Surrogate-model predictions

monoclinic HfO2 (P21/c), substitutional hafnium on the oxygen sublattice paired with tungsten at a hafnium site
functional: ML-HSE06
energy lowering upon pairing, Hf_O(+3) + W_Hf(+1) → Hf_O–W_Hf(+4): 1.19 eV